Calculated results with some random noise added

Within approximate HSE06, a C–vacancy defect pair (C_N–V_Al) in 2H-AlN (remark: C_N–v_Al can rearrange into a lower defect) is found to have a transition level above valence band (-2/-3) of 3.06 eV.
Within approximate HSE06, a La–Lu defect pair (La_Hf–Lu_Hf) in m-HfO2 (remark: the host may rearrange around La_Hf–Lu_Hf(+1); the host may rearrange around La_Hf–Lu_Hf(0)) is found to have a transition level above valence band (+1/0) of 0.52 eV.